Estimates for ideal, clean interfaces

When Pnma nickel monosilicide (001) grown on Pm-3m TbMg(100) is calculated with ML-estimated r2SCAN+rVV10, the work of separation (WoS) is 3.4 J m⁻².